TaCrRh4 (C2/m) / ML-DFT (r2SCAN) / reflectance (633 nm): 65 %
Sr3La2Zn4Ga5As6Pt5 (P1) / ML-DFT (r2SCAN) / reflectance (633 nm): 44 %
CuSePt2 (I-4) / ML-DFT (r2SCAN) / reflectance (633 nm): 54 %
Sr4In2N (I4_1/amd) / ML-DFT (r2SCAN) / reflectance (633 nm): 48 %
Ag4CoAl2 (P3m1) / ML-DFT (r2SCAN) / reflectance (633 nm): 66 %
NiPt5GaAl (P4/mmm) / ML-DFT (r2SCAN) / reflectance (633 nm): 63 %
Zr4HfNSe2 (P-3m1) / ML-DFT (r2SCAN) / reflectance (633 nm): 51 %
AlGa2SiGe2Bi3 (R-3m) / ML-DFT (r2SCAN) / reflectance (633 nm): 48 %
Sr3Zn5AgPd (Cm) / ML-DFT (r2SCAN) / reflectance (633 nm): 67 %
NiIrS6 (R-3) / ML-DFT (r2SCAN) / reflectance (633 nm): 42 %
Sc3BeS (Pm-3m) / ML-DFT (r2SCAN) / reflectance (633 nm): 50 %
Y3Rh2B2N3 (I4/mmm) / ML-DFT (r2SCAN) / reflectance (633 nm): 34 %
Mg5Fe2CuAgRh3 (P6/mmm) / ML-DFT (r2SCAN) / reflectance (633 nm): 59 %
Y2Bi2Ag (Immm) / ML-DFT (r2SCAN) / reflectance (633 nm): 46 %
Pt15CdSi8 (I-4m2) / ML-DFT (r2SCAN) / reflectance (633 nm): 56 %
ZrScRhPt (P4mm) / ML-DFT (r2SCAN) / reflectance (633 nm): 57 %
Cs4Ba2ZnSnAu6 (P6_3/mmc) / ML-r2SCAN+rVV10 / reflectance (633 nm): 44 %
RuIrInCu (P4mm) / ML-DFT (r2SCAN) / reflectance (633 nm): 61 %
Y4Cu3S (I4/mmm) / ML-DFT (r2SCAN) / reflectance (633 nm): 47 %
W2Rh9Pt (P4/mmm) / ML-DFT (r2SCAN) / reflectance (633 nm): 72 %
VCoCuAl (F-43m) / ML-DFT (r2SCAN) / reflectance (633 nm): 54 %
ZrScPd2Ru2 (I4/mmm) / ML-DFT (r2SCAN) / reflectance (633 nm): 55 %
CoPdSe4 (P2/m) / ML-r2SCAN+rVV10 / reflectance (633 nm): 56 %
LaNi6Ge4 (P-6m2) / ML-DFT (r2SCAN) / reflectance (633 nm): 52 %